Approximate values from a learned model for materials that may not exist (not calculations)

Compound  Symmetry  Functional  Abbe no.
triclinic Zn2N2O6  P-1, #2  ML-r2SCAN+rVV10 shifted to the HSE06 gap  35.8
tetragonal K2InBr5  I4mm, #107  ML-r2SCAN+rVV10 shifted to the HSE06 gap  22.4
triclinic CuInI2Br2  P1, #1  ML-r2SCAN+rVV10 shifted to the HSE06 gap  10.7
rhombohedral RbSrBr3  R-3, #148  ML-r2SCAN+rVV10 shifted to the HSE06 gap  37.4
rhombohedral SrLi2SnF8  R-3, #148  ML-r2SCAN shifted to the HSE06 gap  96
monoclinic Na2GaLaF8  P2/m, #10  ML-r2SCAN shifted to the HSE06 gap  93
monoclinic LiAlSiO4  C2, #5  ML-r2SCAN shifted to the HSE06 gap + spin-orbit coupling  74
monoclinic C7H14AgN4S2  P2_1, #4  ML-r2SCAN+rVV10 shifted to the HSE06 gap  30.8
rhombohedral Zn6CoAl(BO3)6  R-3, #148  ML-r2SCAN+U shifted to the HSE06 gap  40.1
monoclinic C7H6Ba2S  P2_1/m, #11  ML-r2SCAN+rVV10 shifted to the HSE06 gap  21.6
tetragonal Hg2IBrF2  P4mm, #99  ML-r2SCAN+rVV10 shifted to the HSE06 gap  12.2
Sn5O6  P-1  ML-r2SCAN+rVV10 shifted to the HSE06 gap  8.6